# Predictions of a model fitted to DFT for real and hypothetical materials (not first-principles results)

We ran ML-r²SCAN+rVV10 on amorphous Si-Ti-Ba-La-O (cation ratio Si:Ti:Ba:La = 37:36:21:6) (remark: a learned potential made the glass) and found that its formation energy per atom is -3.26 eV per atom.
We ran ML-r²SCAN+rVV10 on amorphous germanium-antimony-tellurium-selenium (46 at.% Ge, 11 at.% Sb, 24 at.% Te and 19 at.% Se) (remark: a learned potential made the glass) and found that its formation energy per atom is 0.02 eV per atom.
When orthorhombic VRh2LiO6 [Cmc2_1, No. 36] is calculated with ML-r²SCAN+U, the formation energy from the elements is -1.68 eV per atom.
We ran an ML model of a learned potential on amorphous Ga31S46Se23 and found that its volumetric mass density is 3.51 g/cm3.
We ran ML-r²SCAN on amorphous La-Si-Ta-Al-O (cation ratio La:Si:Ta:Al = 45:39:10:6) (remark: a learned potential made the glass) and found that its estimated band gap (tail states included) is 4.38 eV.
We ran ML-r²SCAN on orthorhombic BiFe2BO6 [Cmmm, No. 65] and found that its total (electronic + ionic) dielectric constant is 30.5.
When a trigonal SnAl2As2(11-20) slab [P3m1, No. 156] is calculated with ML-RPBE, the OH adsorption energy using the revised PBE functional of Hammer, Hansen and Nørskov is -0.97 eV.
When the (130) surface of ZrNb2SiRh [Cmcm] is calculated with an ML model of the study of adsorption in HSE06+D4 (starting from r²SCAN's structures), the O adsorption energy (HSE06+D4) is -2.90 eV.
We ran ML-G0W0 with spin-orbit coupling on monoclinic Sn3GeO5 [P2_1, No. 4] and found that its estimated energy gap is 2.81 eV.
We ran ML-HSE06 on triclinic Mn3CaBr8 [P1, No. 1] and found that its estimated energy gap is 4.57 eV.
When ML SnS2 on a Cu3Au(111) electrode is calculated with ML-r²SCAN+rVV10, the work of adhesion W_adh for rigid separation is 1.33 J m-2.
We ran ML-r²SCAN+rVV10 on amorphous germanium-selenium-sulfur (5 at.% Ge, 31 at.% Se and 64 at.% S) (remark: a learned potential made the glass) and found that its volumetric mass density is 2.80 g/cm3.
We ran ML-HSE06 on triclinic C13H9FN4O4 [P-1, No. 2] and found that its estimated energy gap is 3.00 eV.
We ran ML-r²SCAN on amorphous cobalt-zirconium-iron (75 at.% Co, 13 at.% Zr and 12 at.% Fe) (remark: a learned potential made the glass) and found that its volumetric mass density is 8.36 g/cm3.
When a Se vacancy (V_Se) in tetragonal ordered Mg0.5Zn0.5Se [I-42d, No. 122] is calculated with ML-HSE06 (remark: further charges may be stable), the acceptor ionization energy (0/−) is 2.99 eV.
We ran ML-r²SCAN on monoclinic ZnC4O4·2H2O [C2/c, No. 15] (remark: without LO-TO splitting) and found that its highest optical phonon frequency at Γ is 3556 cm-1.